Estimated by a model fitted to DFT

rutile O2Ti, carbon–niobium complex (CO–NbTi); ML-estimated HSE; E_bind for neutral pair from neutral constituents (positive if bound): 0.86 eV
Cu2O (Pn-3m), silver–nitrogen complex (AgCu–NO); ML-estimated HSE; E_bind for Ag_Cu^0 + N_O^1- → (Ag_Cu-N_O)^1- (positive if bound): -0.01 eV